Estimated by a model fitted to DFT

Mg(0001) on B-ended ZrB2(0001) (aluminium diboride structure) | estimated r²SCAN+rVV10 (remark: this method has passed no lab check, and failed one on pairs that react) | work of interfacial separation per unit area 4.01 J/m^2
P-3m1 Ho2O2Se(0001) on P4mm BaTiO3(100) | estimated r²SCAN+rVV10 | interface separation energy 1.61 J/m^2
cubic Rh (111) on top of tetragonal CaHI (001) | estimated r²SCAN+rVV10 (remark: this method failed a lab check: work of separation) | interface separation energy 0.62 J/m^2
rhombohedral Ba3As2O8 (01-12) on top of cubic Ge (100) | estimated r²SCAN+rVV10 | interface separation energy 0.68 J/m^2
Pnma SrRuO3(010) on Pm-3m SrTl(110) | estimated r²SCAN+rVV10 | interface separation energy 2.2 J/m^2
Pb (001) on top of Al2O3 (01−12) (corundum structure) | estimated r²SCAN+rVV10 (remark: this method failed a lab check: a work of adhesion's change between two substrates) | work of interfacial separation per unit area 0.45 J/m^2
cubic AlAs (110) on top of cubic ZnGa2O4 (110) | estimated r²SCAN+rVV10 | interface separation energy 1.76 J/m^2
P6/mmm YB2(10-10) on Pnma Ca2Ge(001) | estimated r²SCAN+rVV10 (remark: this method failed a lab check: work of separation) | interface separation energy 2.56 J/m^2
Fm-3m Li2S(110) on P-43m Cu3NbS4(110) | estimated r²SCAN+rVV10 | interface separation energy 0.82 J/m^2
hexagonal NdGa2 (10-11) on top of tetragonal PbTiO3 (100) | estimated r²SCAN+rVV10 (remark: this method failed a lab check: work of separation) | interface separation energy 2.1 J/m^2
tetragonal Ir3Si (001) on top of hexagonal Hf (10-10) | estimated r²SCAN+rVV10 | interface separation energy 5.88 J/m^2
orthorhombic Sr2Ta2O7 (010) on top of monoclinic Ga2O3 (100) | estimated r²SCAN+rVV10 | interface separation energy 0.85 J/m^2
tetragonal NbBO4 (110) on top of tetragonal GeO2 (100) | estimated r²SCAN+rVV10 | interface separation energy 2.23 J/m^2
cubic NdCd (111) on top of rhombohedral Ni3C (11-23) | estimated r²SCAN+rVV10 | interface separation energy 3.39 J/m^2
Ba (110) on top of Sr-terminated SrSnO3 (010) (orthorhombic perovskite type) | estimated r²SCAN+rVV10 (remark: this method failed a lab check: a work of adhesion's change between two substrates) | work of interfacial separation per unit area 1.07 J/m^2
rhombohedral CuInO2 (01-12) on top of tetragonal OsAl2 (001) | estimated r²SCAN+rVV10 | interface separation energy 2.41 J/m^2
I4/mcm Hf2Si(101) on P4/mmm FeNi(101) | estimated r²SCAN+rVV10 | interface separation energy 3.64 J/m^2
hexagonal Ru (10-10) on top of tetragonal Ta2B (001) | estimated r²SCAN+rVV10 | interface separation energy 6 J/m^2
hexagonal MoN (10-10) on top of trigonal MgI2 (01-11) | estimated r²SCAN+rVV10 (remark: this method failed a lab check: work of separation) | interface separation energy 0.75 J/m^2
cubic Ag (110) on top of hexagonal YCu5 (10-10) | estimated r²SCAN+rVV10 | interface separation energy 2.41 J/m^2
Bi(0001) on TiO2-ended SrTiO3(001) (cubic perovskite structure) | estimated r²SCAN+rVV10 (remark: this method failed a lab check: a work of adhesion's change between two substrates) | work of interfacial separation per unit area 0.41 J/m^2
tetragonal NbAs (103) on top of tetragonal SrNb4O6 (001) | estimated r²SCAN+rVV10 | interface separation energy 1.33 J/m^2
Fm-3m LaBi(100) on Im-3m V(110) | estimated r²SCAN+rVV10 | interface separation energy 2.11 J/m^2
cubic YPt3 (110) on top of tetragonal HfO2 (100) | estimated r²SCAN+rVV10 (remark: this method failed a lab check: work of separation) | interface separation energy 1.66 J/m^2